Approximate values from a learned model for real and hypothetical materials (not first-principles results):

When Si$_{\mathrm{i}}$ migration in β-Mg$_2$Si (path: the easiest) is calculated with ML-r2SCAN on a learned potential's paths, the migration energy barrier is 1.21 eV.
We ran ML-r2SCAN on a learned potential's paths on C vacancy migration in monoclinic C$_{16}$H$_{14}$CaN$_2$O$_4$ [C2/c] (ion charge: 2, path: the easiest) and found that its migration energy barrier is 1.05 eV.
When Co vacancy migration in orthorhombic CoGeO$_3$ [Cmce] (ion charge: 2, path: the easiest) is calculated with ML-r2SCAN+U on a learned potential's paths, the migration energy barrier is 1.01 eV.
When Ba vacancy migration in tetragonal Ba$_5$Sb$_3$F [I4/mcm] (ion charge: 2, path: the easiest) is calculated with ML-HSE06 on a learned potential's paths, the migration energy barrier is 0.68 eV.
When O vacancy migration in monoclinic Ba$_5$PbO$_6$ [C2/m] (ion charge: -2, path: the easiest) is calculated with ML-HSE06 on a learned potential's paths, the migration energy barrier is 0.74 eV.
When Y migration by the vacancy mechanism in Y6Bi5Te7 [Pccm] (path: the easiest) is calculated with ML-r2SCAN+rVV10 on a learned potential's paths, the migration energy barrier is 1.74 eV.
When Ga$_{\mathrm{i}}$ migration in orthorhombic BaSr$_4$CaIn$_4$Ga$_4$ [Immm] (path: the easiest) is calculated with ML-r2SCAN on a learned potential's paths, the migration energy barrier is 0.52 eV.
When Ba vacancy migration in orthorhombic Ba$_2$ZnTeSe$_2$ [Pnma] (ion charge: 2, path: the easiest) is calculated with ML-HSE06 on a learned potential's paths, the migration energy barrier is 0.95 eV.